Surrogate-model predictions (not simulated directly).

1. tetragonal Hf2RuAu (100) surface [P4/mmm]: ML-r²SCAN surface energy γ 1.96 J/m²
2. rhombohedral Bi [R-3m], dilute solid solution of calcium: ML-r²SCAN+rVV10 E_sol relative to the pure solute element -0.98 eV
3. CaPt [Pnma], (101) surface: ML-r²SCAN work function 2.75 eV
4. amorphous Se53P32Zr15 oxide: ML-r²SCAN+rVV10 (remark: a learned potential made the glass) ΔEf -1.86 eV/atom
5. Pm3TlTeI12 [I4/mmm]: ML-r²SCAN+rVV10 electron effective mass m* 0.98 m₀
6. cubic ordered Mg0.25Hg0.75Te [P-43m]: ML-r²SCAN and r²SCAN+rVV10 optical dielectric constant 10.6
7. amorphous Zr68Ba32 oxide: ML-r²SCAN+rVV10 (remark: a learned potential made the glass) ΔEf -3.55 eV/atom
8. triclinic CaBeB2O5 [P1]: ML-r²SCAN predicted bandgap 6.08 eV
9. LaZn on GaN(0001): ML-r²SCAN interface energy 0.32 J/m²
10. cubic Li3GdN2 [Ia-3]: ML-r²SCAN predicted bandgap 2.28 eV
11. triclinic Sr7SiBi7As7O36 [P1]: ML-r²SCAN (remark: without LO-TO splitting) highest-frequency Γ mode without LO–TO splitting 907 1/cm
12. tetragonal Sn(100) on top of monoclinic Ba2Bi2O5(100): ML-r²SCAN+rVV10 (remark: this method failed a lab check) work of separation per unit area 0.59 J/m²
13. hexagonal LaNiGa2 [P-62c]: ML-r²SCAN formation energy per atom -0.63 eV/atom
14. Cr [Im-3m], dilute Cu solute: ML-r²SCAN E_sol relative to the pure solute element 0.90 eV
15. cubic C(100) on top of tetragonal Ti2N(111): ML-r²SCAN+rVV10 (remark: this method failed a lab check) work of separation per unit area 5.59 J/m²
16. chalcopyrite-type CuPN2(100) on top of tetragonal BaCu2O2(100): ML-r²SCAN+rVV10 (remark: this method failed a lab check) work of separation per unit area 1.79 J/m²